Surrogate-model predictions for possibly hypothetical materials (not calculations)

Calculations on I-42d CuAlSe2(110) on P21/c Ba2TiO4(10-1), fit 2 with ML-r2SCAN+rVV10 (remark: this method failed a lab check) yield a work of separation per unit area of 1.2 J m⁻².

Calculations on glassy Si18.4Al16.5Sr2.6O58.7N3.7 with ML-r2SCAN (remark: a learned potential made the glass) yield a predicted Eg (with band tails) of 3.9 eV.

With ML-r2SCAN, we obtain for Ag2GeOTe2 [Cmc2_1, no. 36] a r2SCAN electronic dielectric constant of 11.

With ML-r2SCAN+rVV10 with HSE06 band edges, we obtain for a film of CuAl2(110) on Y3TaO7(100) (remark: this method failed a lab check) an Ec − EF at the interface of 0.9 eV.

Calculations on CoGa4Mg2Rh2 [Cmmm, no. 65] with ML-r2SCAN yield a B0 of 113 GPa.

Calculations on BaTh4(AsO4)6 [C2] with ML-r2SCAN yield a predicted band-gap energy of 4.9 eV.

With ML-r2SCAN, we obtain for La6RhIrPt2 [Cmc21] a ΔEf of -0.9 eV per atom.

With ML-r2SCAN, we obtain for CdGe3Li6S4Si4Te2 [Pc, no. 7] a predicted band-gap energy of 1.1 eV.